Surrogate-model predictions

At the ML-estimated HSE06 level, a nearest-neighbor pair of interstitial H and a B_C substitution in C (Fd-3m) (remark: shallow levels aren't counted) shows a ε(-1/-2) above the valence band maximum of 5.05 eV.

At the ML-HSE06 level, a complex of a Ga atom occupying a Zr site and an extra, interstitial Fe atom in ZrSiO4 (I41/amd) shows a reaction energy gain for Ga_Zr(-1) + Fe_i(0) → Ga_Zr–Fe_i(-1) of 0.67 eV.